Estimated by a model fitted to DFT

Formula, Symmetry, Case, Theory, Result
diamond cubic Si, Fd-3m, B on Si's site next to S on Si's site, estimated HSE06, "binding energy E_b (B_Si^{-} + S_Si^{2+} -> (B_Si-S_Si)^{+}, positive = bound) 0.8 eV"
wurtzite GaN, "P6_3mc, hexagonal", pair made of a Be interstitial defect and a Na interstitial defect, estimated HSE06, "binding energy E_b (Be_i^{2+} + Na_i^{+} -> (Be_i-Na_i)^{3+}, positive = bound) -0.75 eV"
w-AlN, -, pair made of Al-site Re and a H interstitial defect, surrogate HSE06, "binding energy E_b (Re_Al^{2+} + H_i^{+} -> (Re_Al-H_i)^{3+}, positive = bound) -1.05 eV"
monoclinic HfO2, "P2_1/c, monoclinic", pair made of Hf-site Sr and O-site Te, ML-predicted HSE06, "binding energy E_b (neutral defects, positive = bound) 3.52 eV"
β-Ga2O3, "C2/m, monoclinic", pair made of O-site C and O-site Se, estimated HSE06, "binding energy E_b (C_O^{4+} + Se_O^{2+} -> (C_O-Se_O)^{6+}, positive = bound) -1.08 eV"
rhombohedral LaAlO3, R-3c, Mg on Al's site next to Zn on La's site, surrogate HSE06, "binding energy E_b (neutral defects, positive = bound) 0.81 eV"
4H-SiC, "P6_3mc, hexagonal", pair made of Si-site As and C-site Nb, surrogate HSE06, "binding energy E_b (As_Si^{+} + Nb_C^{-} -> (As_Si-Nb_C)^{0}, positive = bound) 1.36 eV"
alpha-Al2O3, "R-3c, rhombohedral", pair made of Al-site B and a Li interstitial defect, ML-predicted HSE06, "binding energy E_b (B_Al^{+} + Li_i^{+} -> (B_Al-Li_i)^{2+}, positive = bound) 0.24 eV"
zinc-blende GaAs, "F-43m, cubic", pair made of As-site F and Ga-site In, surrogate HSE06, "binding energy E_b (n-type limit, E_F = E_c, positive = bound) 0.62 eV"
α-quartz SiO2, "P3_221, trigonal", pair made of Si-site Be and a Na interstitial defect, estimated HSE06, "binding energy E_b (p-type limit, E_F = E_v, positive = bound) 0.31 eV"
zinc-blende ZnS, F-43m, vacancy of S next to interstitial N, ML-estimated HSE06, "binding energy E_b (V_S^{2+} + N_i^{-} -> (V_S-N_i)^{+}, positive = bound) 2.41 eV"
rutile SnO2, -, pair made of O-site C and Sn-site Sb, surrogate HSE06, "binding energy E_b (C_O^{6+} + Sb_Sn^{+} -> (C_O-Sb_Sn)^{7+}, positive = bound) -2.09 eV"